Calculated results with some random noise added

{"compound": "monoclinic HfO2", "space_group": "P21/c", "system": "N on O's site", "method": "approximate HSE06", "E(+2/-1) − E_VBM [eV]": 0.85}
{"compound": "β-Ga2O3", "system": "complex of one Ge atom in place of a host Ga atom and one C atom in place of a host O atom at nearest-neighbour separation", "method": "approximate HSE06", "transition level above valence band (0/-1) [eV]": 3.18}
{"compound": "diamond cubic Si", "system": "S_Si substitution next to a C interstitial", "method": "approximate HSE06", "remark": "S_Si–C_i(0) can rearrange into a lower defect; S_Si–C_i(0) has rearranged away from the named sites; S_Si–C_i can rearrange into a lower defect", "ε(+1/0) − E_V [eV]": 0.42}